MoSi2N4 monolayer in contact with NbS2 by ML-r2SCAN+rVV10 with HSE06 band edges (remark: this method failed a lab check) → n-type Schottky barrier 2.00 eV